{"compound": "Ra2ZrS4", "space_group": "P21/c", "method": "ML-r2SCAN+rVV10", "distance to the next conduction band [eV]": 0.04}
{"compound": "triclinic LiTc12Br25", "space_group": "P-1, No. 2", "method": "ML-r2SCAN+rVV10", "distance to the next conduction band [eV]": 0.02}
{"compound": "C14H4La4O2Se2", "space_group": "P21/c", "method": "ML-r2SCAN+rVV10", "distance to the next conduction band [eV]": 0.02}
{"compound": "C22H28N2O2Te2", "space_group": "C2", "method": "ML-r2SCAN+rVV10", "distance to the next conduction band [eV]": 0.28}